Surrogate-model predictions

Formula  Method  Remark  Interface separation energy [J/m^2]
Hf5Al3N(10-10) [P63/mcm] on a Ge3N4(10-10) [P31c] substrate  ML-estimated r²SCAN+rVV10  this method failed a lab check: work of separation  3.65